# Approximate values from a learned model (not calculations)

Crystal & Functional & Remark & Result \\
\hline
Ge0.875Sn0.125/In0.1875Ga0.8125As0.0625P0.9375 on GaAs0.75Sb0.25(001) & ML-HSE06 + spin-orbit coupling & this method failed a lab check & band offset CBM(second layer) − CBM(first layer) 0.37 eV \\
amorphous Hf-Mg-Y-O-N (cation ratio Hf:Mg:Y = 58:29:13, N/(N+O) = 0.62) & ML-r2SCAN+rVV10 & a learned potential made the glass & Young's modulus 143 GPa \\